formula  symmetry  method  result
HfZrCr$_4$O$_{16}$  P-3m1, #164  ML-r²SCAN+rVV10, averaged at 300 K  ⟨m$_h$*⟩ 6 m₀
Rb2TiGeO5  P4/nmm  ML-DFT (r2SCAN)  effective hole mass 2.8 m₀